{"compound": "83.2ZnO-11.6TiO₂-5.3Al₂O₃ glass (mol%)", "method": "ML-r²SCAN+rVV10", "remark": "a learned potential made the glass", "energy of formation from the elements [eV per atom]": -2.00}
{"compound": "RbBaSr₂Ir₆Si₆", "space_group": "P4mm, tetragonal", "method": "ML-r²SCAN+rVV10", "formation energy per atom [eV per atom]": -0.81}
{"compound": "Mg₄Ag₃Ga", "space_group": "P4/mmm, tetragonal", "system": "Agᵢ diffusion, path: the easiest", "method": "ML-r²SCAN on a learned potential's paths", "migration barrier Em [eV]": 0.15}
{"compound": "monolayer α-In₂Se₃ (tetrahedral In down) on a NiSi₂ (110) electrode", "method": "ML-r²SCAN+rVV10", "energy per unit area to separate the interface into unrelaxed slabs [J/m^2]": 0.33}
{"compound": "Zr₀.₇₁Si₀.₂₁Ba₀.₀₈O₁.₆₉₈N₀.₁₄₈ glass", "method": "ML-r²SCAN+rVV10", "remark": "a learned potential made the glass", "elastic modulus [GPa]": 111}
{"compound": "CuAlSe₂ (101)/BaSrTi₂O₆ (100) [perovskite (110)] interface", "method": "ML-r²SCAN+rVV10 with HSE06 band edges", "ΔEv (CuAlSe₂ relative to BaSrTi₂O₆) [eV]": 2.61}
{"compound": "Ba2SeS", "space_group": "R-3m", "system": "Pm on Ba's site", "method": "ML-r²SCAN+rVV10 with HSE06 band edges", "remark": "further charges may be stable; 4f levels left out", "(0/+1) charge transition level above the VBM [eV]": 2.86}
{"compound": "Cd₂SeTe (001) covered by VNi₂", "method": "ML-r2SCAN", "interface energy E_int [J/m^2]": 1.09}